At the ML-r2SCAN meta-GGA level, the (001) surface of Sc2S3 (P-4m2) shows an E_vac − E_VBM of 6.32 eV. According to ML-r2SCAN meta-GGA, Co4Rh3 (#139) has a formation enthalpy of 0.03 eV/atom. According to ML-r²SCAN+rVV10, 1L-SnSe contacted by Sn (101) has a rigid work of separation of 0.54 J/m². According to ML-r2SCAN meta-GGA, Cd2SeTe (110) covered by MgGa2 has an interface energy E_int of 0.10 J/m².